Estimates, from a fitted model

For each compound: ML-estimated Poisson's ratio; ML-estimated formation enthalpy per atom [eV per atom]; ML-estimated linear thermal expansivity [10⁻⁶/K]; ML-estimated volume per atom [Å³]; ML-estimated bulk modulus [GPa]
Au$_{9}$Ce$_{2}$P$_{7}$S$_{3}$: 0.35 -0.52 12.5 19.8 83
Zn0.25Ca0.75Sb: 0.25 -0.8 16.7 28 45.7
hexagonal Eu$_{2}$SiFe$_{9}$ (space group P6/mmm, no. 191): 0.28 -0.13 13.2 14.9 105
ZrGaBiMo: 0.29 -0.39 10.3 19.3 122
F: 0.27 -0.22 44.1 15.2 4.01
Ge$_{3}$C: 0.21 0.21 5.9 16.8 111